YScPdAg (P6_3mc) by ML-r2SCAN => Poisson's ratio ν 0.378
fluorite-type terbium dihydride by ML-r2SCAN => Poisson's ratio ν 0.232
HfZr4MnSb3 (I-4m2) by ML-r2SCAN => Poisson's ratio ν 0.296
V3Mo3W2 (R32) by ML-r2SCAN => Poisson's ratio ν 0.324
Ba3SiO (Pm-3m) by ML-r2SCAN+rVV10 => Poisson's ratio ν 0.228
KBa2ZnGe3Rh4 (Pm) by ML-r2SCAN => Poisson's ratio ν 0.275
Hf3Nb6ZnMo2 (P1) by ML-r2SCAN => Poisson's ratio ν 0.359
V6WRu (Amm2) by ML-r2SCAN => Poisson's ratio ν 0.374